Rough figures, taken from calculations and perturbed at random.

Turning to the Zr$_{Hf}$–V$_{O}$ center in baddeleyite-type HfO$_2$, the approximate PBE0 transition level above valence band (+2/+1) amounts to 3.46 eV.
With the approximate hybrid DFT (HSE06) functional, the transition level above valence band (+3/0) for the C$_{O}$–Mg$_{In}$ center in bixbyite In$_2$O$_3$ (Ia-3, no. 206) (remark: C_O–Mg_In(+3) has rearranged away from the named sites; at or just beyond a band edge in HSE06) works out to about 3.0 eV.
Approximate hybrid DFT (HSE06) predicts the transition level above valence band (0/-2) for the N$_{O}$–Si$_{Al}$ center in α-Al$_2$O$_3$ to be about 7.66 eV.
Our approximate hybrid DFT (HSE06) estimate of the transition level above valence band (+1/0) for a vacancy of F next to a vacancy of F in CaF2 (Fm-3m) is 7.52 eV.
The approximate hybrid DFT (HSE06) value of the transition level above valence band (+2/+1) for the P$_{Si}$–V$_{Hf}$ center in HfSiO$_4$ (I4$_1$/amd, no. 141) (remark: the host may rearrange around P_Si–v_Hf(+2); the host may rearrange around P_Si–v_Hf(+1); P_Si–v_Hf can rearrange into a lower defect) is about 0.6 eV.
With exchange and correlation described by approximate DFT (r2SCAN), the transition level above valence band (-1/-2) for the Hf$_{In}$–V$_{In}$ center in InGaZnO$_4$ (P2/m, no. 10, ordered alloy phase) (remark: Hf_In–v_In can rearrange into a lower defect) is about 0.9 eV.
Approximate hybrid DFT (HSE06) transition level above valence band (-2/-3) for the Nb$_{Hf}$–O$_{i}$ center in m-HfO$_2$ (remark: the host may rearrange around Nb_Hf–O_i(-3)): 4.7 eV.
Note on the S$_{C}$–V$_{C}$ center in 4H-SiC (P6$_3$mc, no. 186): transition level above valence band (+2/+1) with approximate DFT (r2SCAN) is 0.99 eV.
